Machine-learning estimates, not calculations

rhombohedral NaScO2(0001) grown on orthorhombic AlGaN2(100) [wurtzite (11-20)]
functional: ML-r2SCAN+rVV10
ideal work of separation: 0.91 J m⁻²

P63/mmc Er(10-11) on I4/mmm Ca4Sb2O(001)
functional: ML-r2SCAN+rVV10
remark: this method failed a lab check: work of separation
ideal work of separation: 1.16 J m⁻²